Properties predicted by machine learning for known or invented materials (not calculations)

[ML-r2SCAN+rVV10] Mg2 P2 Sr1 (P-3m1, trigonal), neutral missing P atom (V(P)), P-rich: formation energy = 4.4 eV
[ML-r2SCAN+rVV10] Nb(110)–C-ended WC(0001) interface (remark: this method failed a lab check): work of separation = 6.6 J/m²
[ML-r2SCAN] tungsten (W), dilute solid solution of gallium: heat of solution from its element = 0.7 eV
[ML-HSE06] glassy Te0.35Ge0.25Se0.25As0.15 (remark: a learned potential made the glass): predicted gap without tail states = 1.6 eV
[ML-PBEsol] Hf3 N14 Ta3 Zr8 (Pmm2, orthorhombic): bulk modulus = 285 GPa
[ML-HSE06 on a learned potential's paths] chalcopyrite MgSnP2, Mg diffusing interstitially, ion charge: 2, path: the easiest: migration barrier = 0.8 eV
[ML-HSE06 with spin–orbit coupling] Ga0.875In0.125As–AlP0.75As0.25 heterointerface, (001) orientation, at the in-plane lattice constant of InP (remark: this method failed a lab check): hole barrier from the first layer into the second = 0.7 eV
[ML-r2SCAN with hybrid band edges] ML MoS2 with an amorphous Sc0.8Tm0.2O1.09N0.27 overlayer (remark: a learned potential made the glass; this method failed a lab check; 4f levels left out): electron barrier = 2.6 eV
[ML-BEEF-vdW, on RPBE's structures] Ag1 F48 Ru8 Sr7 (P-1, triclinic), (1-10)-oriented surface: adsorption energy of OH by BEEF-vdW = 0.7 eV
[ML-r2SCAN] calcium scandate (CaSc2O4) (Pnma, orthorhombic): electronic permittivity by r2SCAN = 4.2
[ML-RPBE] Sc1 Zn3 (Pm-3m, cubic), (111)-oriented surface: adsorption energy of HCOO by RPBE = -2.4 eV
[ML-r2SCAN, quasi-harmonic to first order] Cu2 O4 Sn1 (I41/amd, tetragonal): mean linear thermal expansion at 300 K by r2SCAN = 8 10⁻⁶/K
[ML-r2SCAN] Gd3 Lu1 O11 Pb2 (P2/m, monoclinic): electronic permittivity by r2SCAN = 5.1
[ML-r2SCAN+rVV10] NbSe2/ML SnSe2 junction: unrelaxed work of separation = 0.3 J/m²
[ML-r2SCAN+rVV10] Zn(0001)–Zr-ended SrZrO3(010) interface (remark: this method failed a lab check): work of separation = 0.8 J/m²
[ML-HSE06] BaTiV2O8 (P-3m1), (10-10) surface, from the bulk band edges: ionization energy = 9.7 eV